Surrogate-model predictions

zinc-blende SiGe (space group F-43m), S_Si-V_Ge pair, an ordered alloy / ML-HSE06 (remark: shallow levels aren't counted) / E(+1/0) − E_VBM 0.15 eV
rhombohedral LaAlO3 (space group R-3c), 1NN complex of substitutional Hf on the Al site with the Re-on-Al substitution / estimated HSE06 / binding energy of the neutral pair 1.07 eV
β-Ga2O3, Mo atom occupying a Ga site beside substitutional Ag on the Ga sublattice / estimated HSE06 (remark: shallow levels aren't counted) / transition level above valence band (0/-1) 2.83 eV
alpha-quartz SiO2 (space group P3221), Ga_Si-Na_Si complex / surrogate HSE06 (remark: shallow levels aren't counted) / -2/-3 level, VBM-referenced 4.38 eV
c-BN, 1NN complex of the Sn-on-B substitution with Si at a site normally held by N / ML-predicted HSE06 / binding energy when E_F lies at the conduction band's bottom 0.85 eV
GaP, Ge on interstitial sites in the +4 charge state, zinc-blende / estimated r2SCAN / migration enthalpy 1.9 eV
monoclinic HfO2 (space group P21/c), complex of substitutional bromine on the oxygen sublattice and an extra, interstitial oxygen atom / ML-predicted HSE06 / binding energy, neutral complex from neutral partners 3.28 eV
wurtzite ZnO, Al atom occupying a Zn site next to N at an O site / ML-estimated HSE06 / stabilization energy of the pair in Al_Zn(+1) + N_O(-1) → Al_Zn–N_O(0) 0.85 eV
crystalline InGaZnO4, with Ga and Zn ordered in rows, Mg_Zn substitution next to Ti in place of one In atom / ML-predicted HSE06 / equilibrium binding energy at mid-gap 0.04 eV
c-Si, complex of the Ge_Si substitutional defect and a single Ag atom replacing Si at nearest-neighbour separation / estimated HSE06 / reaction energy gain for Ag_Si(0) + Ge_Si(0) → Ag_Si–Ge_Si(0) 0.11 eV
SnO (space group P4/nmm), Fe migration by the interstitial mechanism, tetragonal, charge +3 / ML-estimated r2SCAN / long-range migration barrier 0.76 eV
GeO2 (space group P42/mnm), selenium migration by the interstitial mechanism, rutile, charge +2 / estimated r2SCAN / migration enthalpy 1.08 eV
β-Si3N4, one C atom in place of a host N atom and C substituting for N on neighbouring sites / ML-predicted HSE06 (remark: shallow levels aren't counted) / thermodynamic charge transition level (-1/-2) from the valence band 3.02 eV
zinc-blende GaAs (space group F-43m), nearest-neighbor pair of Zn substituting for Ga and C on the Ga site / surrogate HSE06 / binding energy (positive if they attract) (C_Ga(+1) + Zn_Ga(-1) → C_Ga–Zn_Ga(0)) 0.41 eV
cubic Y2O3 (space group Ia-3), germanium on the yttrium site beside gallium in place of one oxygen atom / ML-HSE06 / energy lowering upon pairing, Ga_O(0) + Ge_Y(-1) → Ga_O–Ge_Y(-1) 2.18 eV
cuprite dicopper oxide, substitutional F on the O site paired with a vanadium interstitial / surrogate HSE06 hybrid DFT / binding energy (positive if they attract) (between neutral defects) 1.78 eV
4H-SiC, V_C-K_i pair / ML-HSE06 (remark: shallow levels aren't counted) / transition level above valence band (+2/+1) 1.14 eV
bulk 2H-MoS2, O_S-Si_Mo pair / ML-HSE06 / binding energy (positive if they attract) (O_S(0) + Si_Mo(0) → O_S–Si_Mo(0)) 0.23 eV
HfZrO4 (space group Pc), Ge_Hf-La_Hf complex, an ordered alloy / ML-predicted HSE06 (remark: shallow levels aren't counted) / transition level for +2/+1 relative to the VBM 0.42 eV
bixbyite Sc2O3, N_O-P_Sc complex / ML-predicted HSE06 / binding energy (positive if they attract) (between neutral defects) 2.57 eV
baddeleyite (ZrO2), Fe on Zr's site next to Ta on Zr's site / ML-predicted HSE06 / binding energy of the 0 complex 0.26 eV
wurtzite GaN, nearest-neighbour configuration of C at an interstitial site and a single F interstitial / estimated HSE06 / binding energy of the pair in charge state +1 2.28 eV
CaF2 (space group Fm-3m), nearest-neighbour pair of substitutional Se on the F site and a single C atom replacing F / ML-predicted HSE06 / binding energy associated with C_F(0) + Se_F(-1) → C_F–Se_F(-1) 2.02 eV
SnO2 (space group P42/mnm), interstitial C atoms in the 0 charge state, rutile / ML-HSE06 / migration barrier 1.57 eV
bulk 2H-WSe2, nearest-neighbor pair of a Mn atom at an interstitial site and a Fe_i interstitial / surrogate HSE06 / binding energy for all-neutral constituents 0.46 eV
cubic GaSb, Te_Sb-H_i pair / ML-HSE06 / binding energy (positive if they attract) (Fermi level at mid-gap) 0.47 eV
rock-salt MgO, Ni on Mg's site next to interstitial Cr / surrogate HSE06 / charge-neutral pair binding energy 1.25 eV
α-Al2O3, Ge(i) in the -2 charge state / ML-HSE06 / rate-limiting migration barrier 1.7 eV
germanium, W_int [+2] / ML-estimated r2SCAN / migration enthalpy 1.08 eV
wurtzite AlN (space group P63mc), B_Al-La_Al pair / ML-estimated HSE06 / energy lowering upon pairing, B_Al(0) + La_Al(0) + e⁻ → B_Al–La_Al(-1) 0.67 eV
Ag (space group Fm-3m), Mo migration by the vacancy mechanism, fcc, on Ag's site, paired with a vacancy of Ag / ML-estimated r2SCAN / migration barrier 0.72 eV
zinc-blende ZnTe, 1NN complex of one Be atom in an interstitial position with H at an interstitial site / ML-HSE06 (remark: shallow levels aren't counted) / CBM-referenced depth of ε(+3/+1) 2.1 eV